## ThBa2PoO6 in #148
ML-HSE06 hybrid DFT results
predicted bandgap: 3.74 eV

## ScK5O4 in #59
ML-r2SCAN meta-GGA results
remark: without LO-TO splitting
maximum zone-center phonon frequency (no LO-TO splitting): 592 cm-1

## ordered CuIn0.5Al0.5Se2 in #121, Rh_Cu, at the defect's most favorable μ limit
ML-r²SCAN+rVV10 with HSE06 band edges results
remark: further charges may be stable
formation energy with the Fermi level at midgap: 1.67 eV

## Pd2AlScO7 in #4
ML-r2SCAN meta-GGA results
r2SCAN-calculated ε_inf: 8.3

## Co2Rh3 in C2/m, (001) surface
ML-r2SCAN meta-GGA results
surface energy σ: 2.31 J m-2

## Ag4P3Se4 in #2
ML-r2SCAN meta-GGA results
r2SCAN-calculated ε_inf: 8.8

## Mn4DySi2 in #58
ML-r2SCAN meta-GGA results
formation enthalpy: -0.46 eV/atom

## MgV2O4 in Fd-3m, (111) surface
ML-r²SCAN+U results
E_vac − E_VBM: 3.23 eV

## Fm-3m NaBr(100) on Fm-3m Li2Te(110), fit 2
ML-r²SCAN+rVV10 with HSE06 band edges results
valence band offset ΔE_v (positive if lower in the substrate): -2.40 eV

## rocksaline WMgN2
ML-r²SCAN, quasi-harmonic to first order results
r²SCAN orientation-averaged coefficient of linear thermal expansion at room temperature: 5.2 ppm/°C

## Ag2Pt7 in #162, (2-1-12) facet
ML-r²SCAN+rVV10 results
WF: 5.34 eV

## Zn2Ag3Cu3 in #38, (100) facet
ML-r2SCAN meta-GGA results
surface energy σ: 1.14 J m-2

## ZrMo2(110)/Cu2GeS3(010) contact
ML-r²SCAN+rVV10 with HSE06 band edges results
remark: this method failed a lab check
φ_Bn: 0.38 eV

## ordered Zn2In0.5Al0.5AsSe2 in #5, (310) facet, from the bulk band edges
ML-HSE06 hybrid DFT results
E_vac − E_VBM: 5.91 eV

## Li4Mg5Cu2Te3Se5 in I4/m
ML-r2SCAN meta-GGA results
r2SCAN-calculated ε_inf: 5.79

## GeSiS3 in P21/c, Ga on Ge's site
ML-DD-RSH-CAM results
remark: further charges may be stable
E(0/+) - E_VBM: 1.51 eV